# Estimates from a network trained on simulations for real and hypothetical materials (not simulated directly)

Q: What does ML-r2SCAN with hybrid band edges give for the amorphous La0.6Ba0.4O1.9–GaN interface (remark: a learned potential made the glass; this method failed a lab check)?
A: The electron barrier is 1.65 eV.

Q: What does ML-r2SCAN with hybrid band edges, after melting in r2SCAN give for the amorphous Nb0.6Sc0.4O1.8N0.2–InGaAs2 interface (remark: this method failed a lab check)?
A: The electron barrier is 1.61 eV.

Q: What does ML-r2SCAN with hybrid band edges give for the amorphous Si0.9P0.1O2.05–4H-SiC interface (remark: a learned potential made the glass; this method failed a lab check)?
A: The electron barrier is 3.33 eV.

Q: What does ML-r2SCAN with hybrid band edges give for the amorphous Y2Zr2O7–SiGe3 interface (remark: a learned potential made the glass; this method failed a lab check)?
A: The electron barrier is 2.13 eV.

Q: What does ML-r2SCAN with hybrid band edges give for the amorphous Ti0.4Hf0.6O2–1L-MoSe2 interface (remark: a learned potential made the glass; this method failed a lab check)?
A: The electron barrier is 0.91 eV.

Q: What does ML-r2SCAN with hybrid band edges give for the amorphous Nb0.7Ti0.3O2.35–1L-WSe2 interface (remark: a learned potential made the glass; this method failed a lab check)?
A: The electron barrier is -0.45 eV.

Q: What does ML-r2SCAN with hybrid band edges give for the amorphous Si0.1Zr0.9O2–1L-WSe2 interface (remark: a learned potential made the glass; this method failed a lab check)?
A: The electron barrier is 1.08 eV.

Q: What does ML-r2SCAN with hybrid band edges give for the amorphous Ge3N4–1L-WS2 interface (remark: a learned potential made the glass; this method failed a lab check)?
A: The electron barrier is 0.20 eV.

Q: What does ML-r2SCAN with hybrid band edges give for the amorphous AlN0.14O1.29–Ge interface (remark: a learned potential made the glass; this method failed a lab check)?
A: The electron barrier is 2.56 eV.

Task: estimate the ML-r2SCAN with hybrid band edges result for the amorphous Hf0.8Al0.2O1.9–Ge interface (remark: a learned potential made the glass; this method failed a lab check).
Answer: electron barrier 2.79 eV

Q: What does ML-r2SCAN with hybrid band edges give for the amorphous Mg0.9Hf0.1O1.1–Ge interface (remark: a learned potential made the glass; this method failed a lab check)?
A: The electron barrier is 2.41 eV.

Task: estimate the ML-r2SCAN with hybrid band edges result for amorphous GeO on 4H-SiC (remark: a learned potential made the glass; this method failed a lab check).
Answer: electron barrier 0.49 eV

Q: What does ML-r2SCAN with hybrid band edges give for the amorphous Y0.7Nd0.3O1.5–1L-MoS2 interface (remark: a learned potential made the glass; this method failed a lab check; 4f levels left out)?
A: The electron barrier is 3.47 eV.

Q: What does ML-r2SCAN with hybrid band edges give for the amorphous Zn0.6Tb0.4O1.2–GaN interface (remark: a learned potential made the glass; this method failed a lab check; 4f levels left out)?
A: The electron barrier is 0.13 eV.

Q: What does ML-r2SCAN with hybrid band edges give for the amorphous Al0.9P0.1O1.6–GaN interface (remark: a learned potential made the glass; this method failed a lab check)?
A: The electron barrier is 3.01 eV.

Q: What does ML-r2SCAN with hybrid band edges give for the amorphous Tb0.8Nb0.2O1.7–1L-WS2 interface (remark: a learned potential made the glass; this method failed a lab check; 4f levels left out)?
A: The electron barrier is 2.52 eV.